Yes — the room-temperature ML-estimated Debye temperature of Os0.64Ir0.36 is 404 K.
Al0.2Ga1.8H6C3P3O9 / ML-estimated volume per atom / 11.3 Å³ per atom
Ru4Sn13Sr3 datasheet
ML-estimated electrical resistivity (typ.): 68 μΩ cm
Ce0.84La0.16B6 (Pm-3m, no. 221) sample notes — ML-estimated Young modulus should be 272 GPa.
We note that Cr3Sb has an ML-estimated nanoindentation hardness of 7.3 GPa.
Keep in mind that the ML-estimated formation enthalpy of Li4ZnO4 is -1.8 eV per atom.
Caption: Rb3InP2S8 [P-3] unit cell. ML-estimated c lattice parameter: 25.94 angstroms.
We note that Gd0.3Nd0.7VO4 has an ML-estimated energy gap of 3.64 electron volts.
ZrMgS3? ML-estimated Young's modulus E is 97 GPa.
Recall that the ML-estimated heat conductivity of Sc2Yb2Er2Si6O21 is 1.22 W/m·K.
Likewise, N2H8CuF2Br2 possesses an ML-estimated ionization energy of 6.29 eV.
ML-estimated volume per atom [NaNi(SO4)Cl·2H2O] = 10.87 Å³